Machine-learning estimates, not calculations

Ce(001) in contact with tetragonal zirconia-structured HfO2(001); ML-estimated r2SCAN+rVV10 (remark: this method failed a lab check: a work of adhesion's change between two substrates); interfacial cleavage energy: 1.99 J/m^2
Pd(111) in contact with GaPO4(01−12); ML-estimated r2SCAN+rVV10 (remark: this method failed a lab check: a work of adhesion's change between two substrates); interfacial cleavage energy: 1.01 J/m^2
I4/mmm Ca4Bi2O(001) on Pn-3m SiC2N4(100); ML-estimated r2SCAN+rVV10; work of separation (WoS): 0.83 J/m^2
I-42d CuGaS2(101)/Pca21 ZrO2(210); ML-estimated r2SCAN+rVV10; work of separation (WoS): 1.03 J/m^2
Im-3m Ra(110)/Pnma TiB(001); ML-estimated r2SCAN+rVV10; work of separation (WoS): 1.65 J/m^2
Pm-3m BaNbO3(100)/P63/m Si3N4(10-10); ML-estimated r2SCAN+rVV10 (remark: this method failed a lab check: work of separation); work of separation (WoS): 2.31 J/m^2
Cmcm BaPdS2(110)/P63/mmc MoSe2(0001); ML-estimated r2SCAN+rVV10; work of separation (WoS): 0.36 J/m^2
Im-3m W(111)/Fm-3m RbF(100); ML-estimated r2SCAN+rVV10 (remark: this method failed a lab check: work of separation); work of separation (WoS): 0.77 J/m^2
Pm-3m LaPd3(100) on Pbca ZnSb(010); ML-estimated r2SCAN+rVV10 (remark: this method failed a lab check: work of separation); work of separation (WoS): 2.17 J/m^2
Im-3m Cr(100)/Pm-3m LaPb3(110); ML-estimated r2SCAN+rVV10; work of separation (WoS): 1.75 J/m^2
Pm-3m PrHg(110)/P63/mmc Co(0001); ML-estimated r2SCAN+rVV10; work of separation (WoS): 3.02 J/m^2
Cmcm ZrSi(010) on R-3m SrCN2(11-20); ML-estimated r2SCAN+rVV10 (remark: this method failed a lab check: work of separation); work of separation (WoS): 0.67 J/m^2
I4/mmm MoSi2(101)/Im-3m Na(110); ML-estimated r2SCAN+rVV10; work of separation (WoS): 1.51 J/m^2
Pm-3m BaNbO3(111)/P-3m1 MgCl2(0001); ML-estimated r2SCAN+rVV10 (remark: this method failed a lab check: work of separation); work of separation (WoS): 0.4 J/m^2
P63/mmc Ti3Al(0001)/R-3m Sr3V2O8(0001); ML-estimated r2SCAN+rVV10 (remark: this method failed a lab check: work of separation); work of separation (WoS): 1.43 J/m^2
F-43m VFeSb(100)/Pm-3m SrZrO3(100); ML-estimated r2SCAN+rVV10; work of separation (WoS): 1.67 J/m^2